Estimates for ideal, clean interfaces

Task: estimate the ML-estimated r²SCAN+rVV10 result for the orthorhombic PtSi(100)/orthorhombic SrGd<sub>2</sub>O<sub>4</sub>(100) interface (remark: this method failed a lab check: work of separation).
Answer: work of separation 1.8 J/m²

Q: What does ML-estimated r²SCAN+rVV10 give for the fcc Cu(100)/cubic SrSe(100) interface (remark: this method failed a lab check: work of separation)?
A: The work of separation is 0.91 J/m².

Q: What does ML-estimated r²SCAN+rVV10 give for the cubic CeO<sub>2</sub>(111)/hexagonal ZnO(0001)B interface?
A: The work of separation is 1.45 J/m².

Task: estimate the ML-estimated r²SCAN+rVV10 result for the SiC(100) [F-43m]/orthorhombic Ba<sub>2</sub>ZnAs<sub>2</sub>(010) interface.
Answer: work of separation 1.98 J/m²

Q: What does ML-estimated r²SCAN+rVV10 give for the sillenite Bi<sub>12</sub>SiO<sub>20</sub>(100)/tetragonal Ba<sub>2</sub>OTe(001) interface?
A: The work of separation is 0.64 J/m².

Q: What does ML-estimated r²SCAN+rVV10 give for the fcc Pd(100)/cubic MgAl<sub>2</sub>O<sub>4</sub>(111) interface (remark: this method failed a lab check: work of separation)?
A: The work of separation is 2.02 J/m².

Task: estimate the ML-estimated r²SCAN+rVV10 result for the cubic ScPt(111)/orthorhombic PbO(100) interface (remark: this method failed a lab check: work of separation).
Answer: work of separation 1.01 J/m²

Q: What does ML-estimated r²SCAN+rVV10 give for P4/mbm Mo3B2(201) on Fm-3m MgO(100) (remark: this method failed a lab check: work of separation)?
A: The work of separation is 0.88 J/m².

Q: What does ML-estimated r²SCAN+rVV10 give for Im-3m Mo(110) on P-3m1 SrMg2As2(10-11) (remark: this method failed a lab check: work of separation)?
A: The work of separation is 1.61 J/m².

Task: estimate the ML-estimated r²SCAN+rVV10 result for the fcc Pd(111)/cubic Ni<sub>3</sub>Ge(110) interface.
Answer: work of separation 4.16 J/m²

Q: What does ML-estimated r²SCAN+rVV10 give for R-3m GeSb2Te4(0001) on I-42d AgGaTe2(110)?
A: The work of separation is 0.2 J/m².

Task: estimate the ML-estimated r²SCAN+rVV10 result for the hexagonal Cd(0001)/hexagonal VB<sub>2</sub>(10-12) interface.
Answer: work of separation 2.07 J/m²

Q: What does ML-estimated r²SCAN+rVV10 give for the rock-salt PaN(100)/fcc Cu(100) interface?
A: The work of separation is 2.34 J/m².

Task: estimate the ML-estimated r²SCAN+rVV10 result for the cubic LaNi<sub>2</sub>(100)/cubic PbTe(100) interface (remark: this method failed a lab check: work of separation).
Answer: work of separation 1.52 J/m²

Q: What does ML-estimated r²SCAN+rVV10 give for Fm-3m Ni(100) on Fd-3m Ca2Ta2O7(100) (remark: this method failed a lab check: work of separation)?
A: The work of separation is 1.11 J/m².

Task: estimate the ML-estimated r²SCAN+rVV10 result for a K(110) coating on LiNbO<sub>3</sub>(11−20) (remark: this method failed a lab check: a work of adhesion's change between two substrates).
Answer: work of separation 0.91 J/m²